Estimates, from a fitted model

compound | ML-estimated band gap [eV]
FeTeSn₃Se₃ 0.57
VO₀.₈₉N₀.₉₈I₀.₀₂ 1.2
K₃Er₀.₉₇Ti₀.₀₃Cl₆ 4.7
HoP₂BiO₈ 4.5
LiBi₂I₇ 1.7
FeRh₂O₄ 1.7
Pb0.42Sn0.58Se 0.21
ZnGa₂SiS₆ 3.6
Tl3PbCl4.94Br0.06 3.3
I4̄2d CuIn₀.₃₄Al₀.₆₆Se₂ 1.9
Fm3̄m K₀.₀₅Na₀.₉₅F 10.8
LiYbMo₂O₈ 3.9
Ca0.98Zn0.02F2 11.2
PdTlS 0.8
TiCd₀.₉₅Mg₀.₀₅O₃ 3.7
Cd₂C₂S₃Br₄ 3.3